Surrogate-model predictions (not simulated directly):

1. AgGeSbS (R3m), (11-20) surface: ML-RPBE adsorption energy of H by RPBE 0.19 eV
2. Tc-doped Ag at 650 K: ML-r²SCAN free energy of segregation to grain boundaries -0.03 eV